Within ML-r2SCAN meta-GGA, iridium in aluminum at 850 K is found to have a Gibbs energy of GB segregation of -0.62 eV.

Be in Ta at 800 K was studied in ML-r2SCAN meta-GGA, where its Gibbs energy of GB segregation equals -1.79 eV.

germanium in nickel at 800 K was studied in ML-r2SCAN meta-GGA, where its Gibbs energy of GB segregation equals -0.36 eV.

Within ML-r2SCAN meta-GGA, Ni in Mo at 400 K is found to have a Gibbs energy of GB segregation of -1.24 eV.

Within ML-r2SCAN meta-GGA, tin in cobalt at 700 K is found to have a Gibbs energy of GB segregation of -0.64 eV.

Within ML-r2SCAN meta-GGA, gold in copper at 500 K is found to have a Gibbs energy of GB segregation of -0.33 eV.

germanium in copper at 500 K was studied in ML-r2SCAN meta-GGA, where its Gibbs energy of GB segregation equals -0.39 eV.

N in Cu at 900 K was studied in ML-r2SCAN meta-GGA, where its Gibbs energy of GB segregation equals -0.56 eV.

nitrogen in tungsten at 600 K was studied in ML-r2SCAN meta-GGA, where its Gibbs energy of GB segregation equals -2.84 eV.

Within ML-r2SCAN meta-GGA, Co in Pd at 700 K is found to have a Gibbs energy of GB segregation of -0.17 eV.

Within ML-r2SCAN meta-GGA, Tl in Au at 750 K is found to have a Gibbs energy of GB segregation of -0.37 eV.

Y in hcp Co at 700 K was studied in ML-r2SCAN meta-GGA, where its Gibbs energy of GB segregation equals -1.36 eV.

bismuth in copper at 750 K was studied in ML-r2SCAN meta-GGA, where its Gibbs energy of GB segregation equals -1.02 eV.

Within ML-r2SCAN meta-GGA, chromium in cobalt at 650 K is found to have a Gibbs energy of GB segregation of -0.20 eV.

Within ML-r2SCAN meta-GGA, bromine in silver at 900 K is found to have a Gibbs energy of GB segregation of -0.49 eV.

Within ML-r2SCAN meta-GGA, fluorine in gold at 450 K is found to have a Gibbs energy of GB segregation of -0.49 eV.

Within ML-r2SCAN meta-GGA, zirconium in rhodium at 800 K is found to have a Gibbs energy of GB segregation of -0.53 eV.

iridium in platinum at 800 K was studied in ML-r2SCAN meta-GGA, where its Gibbs energy of GB segregation equals 0.05 eV.

Within ML-r2SCAN meta-GGA, nickel in molybdenum at 600 K is found to have a Gibbs energy of GB segregation of -1.22 eV.

Within ML-r2SCAN meta-GGA, scandium in copper at 750 K is found to have a Gibbs energy of GB segregation of -0.79 eV.

mercury in silver at 800 K was studied in ML-r2SCAN meta-GGA, where its Gibbs energy of GB segregation equals -0.13 eV.

Within ML-r2SCAN meta-GGA, iridium in aluminum at 650 K is found to have a Gibbs energy of GB segregation of -0.63 eV.

magnesium in nickel at 900 K was studied in ML-r2SCAN meta-GGA, where its Gibbs energy of GB segregation equals -0.55 eV.

vanadium in tantalum at 650 K was studied in ML-r2SCAN meta-GGA, where its Gibbs energy of GB segregation equals -0.35 eV.